# Predictions of a model fitted to DFT for materials that may not exist

Within ML-r²SCAN+rVV10 with HSE06 band edges, monolayer α-In2Se3 (octahedral In down) on TaSe2 (remark: this method failed a lab check) is found to have a φ_Bn of 0.25 eV.
The (001) surface of WSn2 [I4/mmm] was studied in ML-r2SCAN, where its work function equals 4.34 eV.
the CdTe0.25Se0.75/MgSe0.8125S0.1875 heterojunction, pseudomorphic on MgS0.125Te0.875(001) was studied in ML-HSE06 + SOC (remark: this method failed a lab check), where its band offset VBM(first layer) − VBM(second layer) equals 0.92 eV.
the Al0.8125In0.1875Sb/Al0.8125Ga0.1875As0.1875Sb0.8125 heterojunction, pseudomorphic on InAs0.25P0.75(001) was studied in ML-HSE06 + SOC (remark: this method failed a lab check), where its band offset CBM(second layer) − CBM(first layer) equals 0.08 eV.
the In0.1875Al0.4375Ga0.375As0.375Sb0.625/InSb0.25As0.75 heterojunction, pseudomorphic on AlSb(001) was studied in ML-HSE06 + SOC (remark: this method failed a lab check), where its band offset CBM(second layer) − CBM(first layer) equals -0.82 eV.
Within ML-r2SCAN, AcLa2Y2ScS9 [I41/a, #88] (at 300 K) is found to have a lattice thermal conductivity κ_l in the absence of isotopic disorder of 1.28 W/(m K).
lead(111)/Ru-terminated ruthenium monosilicide (111) was studied in ML-r²SCAN+rVV10 (remark: this method failed a lab check), where its separation work equals 1.70 J m-2.
Within ML-HSE06, a neutral vacant O site in cadmium titanate (CdTiO3) [R-3, #148] (O-rich) is found to have a defect formation energy of 4.51 eV.
Within ML-r²SCAN+rVV10, the magnesium(10-10)/single-layer hafnium disulfide contact is found to have a work per unit area to rigidly separate the interface of 0.83 J m-2.
Within ML-r2SCAN, 35.4B2O3-61.1SiO2-3.5Na2O glass (mol%) (remark: a learned potential made the glass) is found to have a static dielectric constant of 3.88.
Pb5TeO8 [R3, #146] was studied in ML-r²SCAN+rVV10, averaged at 300 K, where its average hole effective mass equals 3.06 m_e.
La2CuAu3 [Fmmm, #69] was studied in ML-PBEsol, where its predicted bandgap energy equals 0.00 eV.